Estimates, from a fitted model

compound | ML-estimated hardness [GPa]
Hf0.7Nb0.3B2: 21
Hf1 Mn1 Nb1: 7.0
Cu3 Mn1: 2.6
KGe2Au4: 2.3
Ga4 Pb1 Te3: 1.7
Ce1 P6: 5.3
Zr6ScIn2: 4.4
Ti0.8V0.2O: 10
Co1 Ge1 Ir1 Mn1: 6.6
Al1 Se2: 1.6
Al0.48Hf0.52N: 23
Co3 Te1: 3.9
Rb2PdTa2S11: 1.9
monoclinic Cu0.98Cd0.02Br2 (No. 12): 0.8
Hf1.39Ni2Sn1.61: 7.4
Si5W6 (Ibam): 15
S4 Ti5: 6.2
MnInCo2: 5.0
Ta0.96Re0.04: 2.3
Ag1 As2 Cr3 Se2: 3.2
Cu1 Mn2 Si2: 8
Cr2O: 10
SiHgAg2S4: 1.7
B2 Co1: 16
Al1 Ni1 S2: 3.6
Ti1.94Nb0.06P0.91C: 12
Au2Be0.95Zn0.05: 3.5
Al1 Te1: 0.71
As1 C4 Sc1 Ta1 Ti1: 17
LaGa0.3Si1.7: 5.5
Hf2 In1 Sb3: 3.5
Ti2Al0.59Sn0.41C: 4.6